SiRuTe in F-43m, No. 216 was studied in ML-r2SCAN, where its width of the widest forbidden frequency range between phonon bands equals 37 cm⁻¹.